| Compound | Symmetry | Method | Compression modulus [GPa] |
|---|---|---|---|
| Nb₆VSn | Cmmm, orthorhombic | ML-r²SCAN | 167 |
| Cs6CaU3In2S16 | Cm | ML-r²SCAN | 26.1 |